# Neural-network predictions for materials that may not exist

With ML-r²SCAN+rVV10, we obtain for C<sub>12</sub>H<sub>8</sub>MnN<sub>2</sub>O<sub>4</sub> in C2/c a predicted gap slope with log volume of 2.13 eV.

Calculations on Tl<sub>2</sub>SiO<sub>3</sub> in Pnma with ML-r2SCAN yield a predicted gap slope with log volume of 1.42 eV.